Properties predicted by machine learning for possibly hypothetical materials (not simulated directly):

We ran ML-DFT (r2SCAN) on HfTa2Al4 (I4/mmm) and found that its elastic constant (C12) is 112 GPa.
When Pb4Sn2Ta2O13 (C2221) is calculated with ML-DFT (r2SCAN), the estimated band gap with spin-orbit coupling is 2.31 eV.